# Neural-network predictions for materials that may not exist (not calculations)

We ran ML-DFT-r2SCAN on Nb2Sc12P7 (P-6, no. 174) and found that its formation energy is -1.18 eV per atom.